Estimated by a model fitted to DFT

cubic Sc2O3, complex of the Mo_Sc substitutional defect and a single Fe atom replacing Sc at nearest-neighbour separation
functional: ML-estimated HSE06
remark: shallow levels aren't counted
ε(+1/0) referenced to the valence band edge: 2.99 eV

fluorite CaF2, substitutional Be on the Ca sublattice next to a Re_Ca substitution
functional: surrogate HSE06
remark: shallow levels aren't counted
+2/+1 level relative to the VBM: 4.36 eV

monoclinic ZrO2, Ge on Zr's site next to Na on Zr's site
functional: surrogate HSE06
E_B (neutral): 1.47 eV

β-Si3N4, nearest-neighbour pair of Ti substituting for Si and substitutional Ti on the Si site
functional: ML-estimated HSE06
remark: shallow levels aren't counted
ε(-1/-2) − E_V: 4.19 eV

monoclinic HfO2, complex of an extra Be atom between lattice sites and N on the O sublattice at nearest-neighbour separation
functional: ML-HSE06
remark: shallow levels aren't counted
transition level above valence band (+6/+5): 0.99 eV

GeO2 [P42/mnm], vacancy-mediated S_O (V_O partner), q = 0, rutile
functional: ML-r2SCAN
diffusion barrier: 3.63 eV

3C-SiC, single Al atom replacing C directly beside B at a site normally held by Si
functional: ML-estimated HSE06
energy gain upon Al_C(0) + B_Si(-1) → Al_C–B_Si(-1): 1.55 eV

θ-Al2O3 [C2/m], N on O's site next to interstitial Mn
functional: estimated HSE06
complex binding energy for total charge +1: 2.28 eV

InGaZnO4 [P2/m], Hf_Zn-H_i pair, an ordered alloy
functional: ML-estimated HSE06
fixed-charge binding energy (q = +3): -0.48 eV

wurtzite GaN [P63mc], Re_Ga substitution next to a missing N atom
functional: ML-predicted HSE06
remark: shallow levels aren't counted
(+2/+1) level measured from the valence band maximum: 1.55 eV

wurtzite ZnO, Hf_Zn-Na_Zn complex
functional: surrogate HSE06
binding energy evaluated at the valence band's top: 1.06 eV

HfZrO4 [Pc], P occupying one Hf site next to an interstitial O atom, an ordered alloy
functional: ML-predicted HSE06
remark: shallow levels aren't counted
ε(-1/-3) referenced to the valence band edge: 4.51 eV

wurtzite AlN [P63mc], As_N-Li_Al complex
functional: estimated HSE06
binding energy at E_F = the valence band's top: 5.48 eV

beta-Ga2O3 [C2/m], interstitial F as a nearest neighbour of Ti on the Ga sublattice
functional: ML-HSE06
remark: shallow levels aren't counted
0/-1 ionization level above the VBM: 4.05 eV

bulk hexagonal BN, Co in interstitial configuration, q = 0
functional: ML-estimated r2SCAN
kinetic barrier to long-range diffusion: 0.19 eV

diamond (C), As atom occupying a C site paired with Li on the C site
functional: surrogate HSE06
binding energy (attraction positive) for As_C(+1) + Li_C(0) → As_C–Li_C(+1): 2.74 eV